Approximate values from a learned model (not simulated directly):

crystal  symmetry  method  bulk modulus K [GPa]
CaGaBiSe  P63mc  ML-r2SCAN+rVV10  44
Ca6La4Zn5Cu6Au9  Pmm2  ML-r²SCAN  67